Calculated results with some random noise added

Compound, Space group, System, Functional, Remark, Result
c-indium(III) oxide, -, nearest-neighbor Ti(In)–Hᵢ pair, approximate HSE06, -, "binding energy of the complex (neutral defects, positive means attraction) -0.24 eV"
4H-SiC, P63mc, O on C's site next to a vacancy of C, approximate HSE06, -, (+1/+2) charge transition level below the CBM 1.64 eV
zinc-blende gallium arsenide, -, nearest-neighbor Be(Ga)–Zn(Ga) pair, approximate HSE06, -, "binding energy of the complex (neutral defects, positive means attraction) -0.58 eV"
quartz (silica), P3₂21, nearest-neighbor Al(Si)–Kᵢ pair, approximate HSE06, -, "binding energy of the complex ((Al(Si)-Kᵢ)⁰ from Al(Si)⁻¹ + Kᵢ⁺¹, positive means attraction) 1.3 eV"
wurtzite aluminum nitride, -, nearest-neighbor Ca(Al)–Ge(Al) pair, approximate HSE06, -, "binding energy of the complex (neutral defects, positive means attraction) 5.27 eV"
monoclinic zirconium dioxide, -, nearest-neighbor V(O)–V(O) pair, approximate HSE06, -, "binding energy of the complex (Fermi level at the conduction band minimum, positive means attraction) 0.43 eV"
h-boron nitride, P6₃/mmc, nearest-neighbor Mg(B)–V(B) pair, approximate HSE06, Mg_B–v_B(-1) has rearranged away from the named sites; Mg_B–v_B(-2) may not be converged; Mg_B–v_B can rearrange into a lower defect, (-2/-1) charge transition level below the CBM 3.14 eV
monoclinic HfO2, P21/c, Mg on Hf's site next to interstitial F, approximate HSE06, Mg_Hf–F_i(-1) can rearrange into a lower defect; Mg_Hf–F_i can rearrange into a lower defect; F_i can rearrange into a lower defect, "binding energy of the complex ((Mg(Hf)-Fᵢ)⁻¹ from Mg(Hf)⁰ + Fᵢ⁻¹, positive means attraction) 1.81 eV"
HZO, Pc, "nearest-neighbor Ga(Hf)–Y(Hf) pair, atomically ordered alloy", approximate HSE06, -, "binding energy of the complex ((Ga(Hf)-Y(Hf))⁻² from Ga(Hf)⁻¹ + Y(Hf)⁻¹, positive means attraction) -0.3 eV"
diamond (carbon), -, nearest-neighbor S(C)–Si(C) pair, approximate HSE06, -, (-1/0) charge transition level above the VBM 4.84 eV
alpha-Al2O3, R-3c, Hf on Al's site next to interstitial O, approximate HSE06, -, (+1/+2) charge transition level above the VBM 0.54 eV
fluorite calcium fluoride, -, nearest-neighbor La(Ca)–V(Ca) pair, approximate HSE06, the host may rearrange around La_Ca–v_Ca(+2); a lower state of La_Ca–v_Ca(+2) may be missing; the host may rearrange around La_Ca–v_Ca(+1), (+1/+2) charge transition level above the VBM 0.71 eV